K₅Na₁₃Ba₉O₁₈ (P31m) by ML-hybrid DFT (HSE06) -> estimated VBM–CBM gap 3.6 eV
ZrTiSnPt₂O₁₀ (P1̄) by ML-hybrid DFT (HSE06) -> estimated VBM–CBM gap 2.6 eV
La₄Ce₃Hf₃N₁₂ (Pbcn) by ML-GW (G₀W₀@HSE06) -> estimated VBM–CBM gap 2.0 eV
LaMgZnTaN₄ (I4̄) by ML-hybrid DFT (HSE06) -> estimated VBM–CBM gap 3.2 eV
Cu₂MgGeTe₄ (I4̄2m) by ML-GW (G₀W₀@r²SCAN) -> estimated VBM–CBM gap 0.7 eV
Li₇Nb₇In₇At₂Cl₄₃ (P1̄) by ML-hybrid DFT (HSE06) -> estimated VBM–CBM gap 1.3 eV
Rb₃U₃PaSe₈ (R3̄m) by ML-hybrid DFT (HSE06) -> estimated VBM–CBM gap 0.8 eV
Tl9GeBr2Cl9 (R-3) by ML-hybrid DFT (HSE06) -> estimated VBM–CBM gap 3.2 eV